Mn<sub>2</sub>MoF<sub>7</sub> (No. 20) was studied in ML-r2SCAN+U, where its formation energy equals -2.87 eV per atom.
Within ML-r2SCAN+rVV10, Sr4Ta6O19 (I23) is found to have a formation energy of -3.29 eV per atom.
Ba<sub>2</sub>SbCl (No. 141) was studied in ML-HSEsol, where its formation energy equals -1.88 eV per atom.
Within ML-r2SCAN meta-GGA, Sc3Pt2Au (P-3m1) is found to have a formation energy of -1.15 eV per atom.